Surrogate-model predictions

| Compound | Functional | Remark | Ideal work of separation (W_sep) [J m-2] |
|---|---|---|---|
| ZrB12 (110) (Fm-3m)/TbTe (100) (Fm-3m) stack | estimated r2SCAN+rVV10 | - | 1.9 |
| Tc (10-10) (P63/mmc)/AgAlSe2 (110) (I-42d) stack | estimated r2SCAN+rVV10 | this method failed a lab check: work of separation | 2.1 |
| Ibam Ti6Ge5(010) on Fm-3m Ag(100) | estimated r2SCAN+rVV10 | - | 2 |
| AlTi4N3 (0001) (P63/mmc)/Sb2Te2Se (0001) (R-3m) stack | estimated r2SCAN+rVV10 | this method failed a lab check: work of separation | 2.4 |